Machine-learning estimates, not calculations

compound	symmetry	case	theory	remark	result
monoclinic HfO2	P21/c	nearest-neighbour pair of B occupying one Hf site and Ca substituting for Hf	estimated HSE06	shallow levels aren't counted	0/-1 level relative to the VBM 0.93 eV
HfZrO4	Pc	complex of aluminum substituting for zirconium and a nitrogen atom at an interstitial site, an ordered alloy	ML-predicted HSE06	-	complex binding energy, Al_Zr(-1) + N_i(0) → Al_Zr–N_i(-1) 0.55 eV